CrSiSb4S12 (Fdd2) | ML-HSE06 | estimated band gap: 1.23 eV
CdZrO3 (R-3c) | ML-HSE06 | estimated band gap: 4.33 eV
W5TcAs12 (P1) | ML-HSE06 | estimated band gap: 0.00 eV
LiPaSeS2 (Cmcm) | ML-HSE06 | estimated band gap: 1.65 eV
cubic Fr₂LiSbCl₆ (No. 225) | ML-HSEsol | estimated band gap: 3.74 eV
rhombohedral RbNa₂LiTm₄O₈ (No. 160) | ML-HSE06 (remark: 4f levels left out) | estimated band gap: 5.37 eV
monoclinic LuTa₇O₁₉ (No. 7) | ML-HSE06 | estimated band gap: 4.51 eV
monoclinic NiTi₇O₁₆ (No. 13) | ML-HSE06 | estimated band gap: 2.27 eV